Surrogate-model predictions

Compound & Symmetry & Case & Theory & Remark & Result \\
\hline
monoclinic HfO2 & P21/c & sulfur on the oxygen site next to an yttrium atom occupying a hafnium site & ML-estimated HSE06 & shallow levels aren't counted & energy of the +3/+1 transition above the valence band top 1.7 eV \\
α-Al2O3 & - & sodium substituting for aluminum next to substitutional tin on the aluminum sublattice & ML-estimated HSE06 & shallow levels aren't counted & thermodynamic charge transition level (-1/-3) from the valence band 6.63 eV \\